Estimated by a model fitted to DFT

At the ML-predicted r2SCAN+rVV10 level, hexagonal TiB2(0001) grown on cubic YZn(100) shows a work of separation of 4.6 J/m². According to ML-predicted r2SCAN+rVV10, C2/m Pt3Si(11-1) on Fm-3m Co2FeAl(110) has a work of separation of 3.99 J/m². According to ML-predicted r2SCAN+rVV10, cubic HoTl(110) grown on C15 ZrW2(110) has a work of separation of 3.47 J/m². According to ML-predicted r2SCAN+rVV10, Fm-3m La(100) on F-43m GaP(110) (remark: this method failed a lab check: work of separation) has a work of separation of 2.25 J/m². At the ML-predicted r2SCAN+rVV10 level, monoclinic ScTaO4(110) grown on rhombohedral RbLuSe2(10-14) shows a work of separation of 0.6 J/m². According to ML-predicted r2SCAN+rVV10, R-3m PtTe(0001) on I4/mmm In(110) has a work of separation of 0.73 J/m². According to ML-predicted r2SCAN+rVV10, Pm-3m ScAl3(100) on Pm-3m ZrRh3(111) has a work of separation of 4.41 J/m². At the ML-predicted r2SCAN+rVV10 level, TiAl(101) deposited on HfSi2(101) (C49 type) (remark: this method has passed no lab check, and failed one on pairs that react) shows a work of separation of 3.08 J/m².